Neither calculated nor measured, every value below is a machine-learned model's estimate of what the named method would find. Some random noise has been added.

Property: work of separation (relaxed separated slabs minus the joined interface, per unit area, with the impurity on its preferred side); system: Ir(111) bonded to K2NiF4-type Sr2TiO4(001) with O at 8.0 atoms per nm² in between (remark: this method failed a lab check: a work of adhesion's change between two substrates); estimated r2SCAN+rVV10 value: 0.9 J/m².
Estimated HSE06 puts the total cluster binding energy for a vacancy whose nearest neighbours include three Te in germanium (remark: all defects neutral) at about 6.7 eV.
Entry for Si (Fd-3m) with Co on the Si sublattice sitting right next to one Mo atom in place of a host Si atom: estimated HSE06 binding energy (drop in energy from two distant neutral defects to one neutral pair) = about 1.1 eV.
In the estimated r2SCAN description of Ag(111) on W5Si3-type Mo5Si3(101) with 3.8e14 O atoms per square centimetre trapped beneath the film (remark: not checked against measurements), the film-substrate work of separation (including relaxation, with the impurity remaining on the surface where it is more stable) is 1.3 J/m².
In the estimated HSE06 description of a vacant site bordered by one Zn and one Ga in substitutional positions in Ge, the full dissociation energy (cost of separating the cluster into a vacancy and individual dopants, all neutral) is 1.5 eV.
For Ta2Si on Si(001) with In at a site normally held by Si at the interface (remark: an idealized interface), the estimated r2SCAN interfacial segregation energy (energy at the preferred interface site, taking the semiconductor interior as zero) is about -1.0 eV.
In estimated r2SCAN+rVV10, the relaxed interfacial work of separation associated with Co(0001) on N-ended MoN(11-20) (δ-MoN structure) with B at a dose of 7.2e14 cm^-2 between them (remark: this method has passed no lab check, and failed one on pairs that react) is 2.18 J/m².
Within the estimated r2SCAN approximation, the work of separation (relaxed separated slabs minus the joined interface, per unit area, with the impurity on its preferred side) for an interface holding 12.0 atoms of F per square nanometre between Ag(111) and MoO2(-101) (tugarinovite structure) (remark: not checked against measurements) takes the value 1.06 J/m2.
For a pair of adjacent defects in Si (Fd-3m) comprising Au at a site normally held by Si and Ba on a host lattice site, estimated HSE06 gives the pair dissociation energy (energy needed to split the neutral pair into isolated neutral defects) as about 1.4 eV.
